Estimates for ideal, clean interfaces

ScGe2(010) (Cmcm)/LiZn(111) (Fd-3m) junction
functional: ML-predicted r²SCAN+rVV10
work of separation: 1.49 J/m²

TaC(100) (Fm-3m)/Co2MnAl(100) (Fm-3m) junction
functional: ML-predicted r²SCAN+rVV10
work of separation: 3.16 J/m²

Gd2BiO2(101) (I4/mmm)/CsAgO(110) (I4/m) junction
functional: ML-predicted r²SCAN+rVV10
remark: this method failed a lab check: work of separation
work of separation: 0.76 J/m²

P4/nmm LaCuOS(001) on R-3 La4Ti3O12(10-14)
functional: ML-predicted r²SCAN+rVV10
work of separation: 1.26 J/m²

Au(110) (Fm-3m)/NdGa2(10-12) (P6/mmm) junction
functional: ML-predicted r²SCAN+rVV10
work of separation: 2.87 J/m²

YSe(100) (Fm-3m)/TaC(100) (Fm-3m) junction
functional: ML-predicted r²SCAN+rVV10
work of separation: 1.29 J/m²

Nb4O5(201) (P4_2/nmc)/PtTe(0001) (R-3m) junction
functional: ML-predicted r²SCAN+rVV10
work of separation: 1.14 J/m²

P63/mcm Hf5Al3N(10-11) on P63/mcm Zr5Al3C(10-11)
functional: ML-predicted r²SCAN+rVV10
work of separation: 3.6 J/m²